Approximate values from a learned model for real and hypothetical materials.

With ML-PBEsol, we obtain for Fe$_3$N in Pnma, No. 62 a bulk resistivity at room temperature of 72 micro-ohm cm.
Calculations on MnPtSi4 in R-3m with ML-r2SCAN yield a bulk resistivity at room temperature of 24 micro-ohm cm.
With ML-r2SCAN, we obtain for Li$_2$AgSn in F$\bar{4}$3m, No. 216 a bulk resistivity at room temperature of 9 micro-ohm cm.
Calculations on Na2Zn2Bi in C2/c with ML-r2SCAN yield a bulk resistivity at room temperature of 54 micro-ohm cm.
Calculations on Er4Ni3Rh in Pmm2 with ML-r2SCAN yield a bulk resistivity at room temperature of 27 micro-ohm cm.
Calculations on C15 NaAu$_2$ with ML-r2SCAN yield a bulk resistivity at room temperature of 10 micro-ohm cm.
Calculations on Ga$_6$Sn$_5$Bi in P$\bar{6}$2m, No. 189 with ML-r2SCAN yield a bulk resistivity at room temperature of 20 micro-ohm cm.
With ML-r2SCAN, we obtain for MgTi$_2$Al$_2$ in I4$_1$/amd, No. 141 a bulk resistivity at room temperature of 65 micro-ohm cm.